Machine-learning estimates for real and hypothetical materials

Sc9Ni3Bi2P3N7 [P2/m] was studied in ML-DFT (r2SCAN), where its plasma frequency equals 3.14 eV.
The O self-interstitial in Sn2HfO4 [I4/mmm] (in the growth regime where the defect forms most readily) was studied in ML-r2SCAN with HSE06 band edges (remark: further charges may be stable), where its E_form (EF at midgap) equals 0.78 eV.
Within ML-DFT (r2SCAN), a (111)-oriented TiFeIr2 surface [P4/mmm] is found to have an E_surf of 2.30 J/m².
Nd2O2Se (01-11) [P-3m1] on top of TaON (100) [P21/c] was studied in ML-r2SCAN+rVV10 with HSE06 band edges (remark: 4f levels left out), where its valence band discontinuity ΔEv (positive if higher in Nd2O2Se) equals 1.38 eV.
a (221)-oriented Lu2Au2Sn surface [P4/mbm] was studied in ML-DFT (r2SCAN), where its work function φ equals 3.84 eV.
Within ML-DFT (r2SCAN), a (310)-oriented ScAl2N3 surface [I4cm] is found to have an E_surf of 1.82 J/m².
a bilayer of LiClO2 was studied in ML-r2SCAN+rVV10 (remark: this method failed a lab check), where its reversible work of separation per unit interface area equals 0.285 J/m².
Within an ML model of the study of a defect (r2SCAN+rVV10, against HSE06's band edges), the H interstitial in ordered GaSb0.75As0.25 [P-43m] (remark: further charges may be stable) is found to have a formation energy of the defect with the Fermi level at mid-gap, under growth conditions that favour it of 1.88 eV.
Within ML-r2SCAN+rVV10, NaSi2N3 [Imm2] is found to have a bulk modulus B of 184 GPa.
Ca2Sn3O8 [C2/m] was studied in an ML model of an optimally tuned hybrid with spin-orbit coupling, where its predicted VBM–CBM gap equals 5.30 eV.
Fm-3m KBr(110) on Fm-3m Ag(110) was studied in ML-r2SCAN+rVV10 (remark: this method failed a lab check), where its work of separation (WoS) equals 0.56 J/m².
Within ML-RPBE, a (001)-oriented NdAl5Ni surface [Cmcm] is found to have a DFT-RPBE adsorption energy E_ads of Cl of -1.67 eV.